Estimated by a model fitted to DFT

Formula & Method & Remark & Interface separation energy [J/m^2] \\
\hline
MgCu2(110) [Fd-3m]/ScAlN2(110) [Pmc2_1] [wurtzite (10-10)] interface & ML-estimated r²SCAN+rVV10 & this method failed a lab check: work of separation & 2.05 \\
CaTiO3(010) [Pnma]/Ag2O3(010) [Fdd2] interface & ML-estimated r²SCAN+rVV10 & - & 1.93 \\